Formula & Symmetry & Functional & Resistivity–mean free path product along the worst axis [×10⁻¹⁶ Ω m²] \\
\hline
La3Sc4Ga7Ir3Au2 & P3m1 & ML-DFT (r2SCAN) & 52 \\
CaIn$_{2}$ & Pnma, No. 62 & ML-DFT (r2SCAN) & 42.3 \\